(100) cubic Y2Ta7AsO23 surface (P-43m)
functional: ML-RPBE
energy of adsorption of OH (GGA-RPBE): 1.1 eV

VN on ZnO(0001)
functional: ML-r2SCAN meta-GGA
interface energy E_int: -0.8 J/m2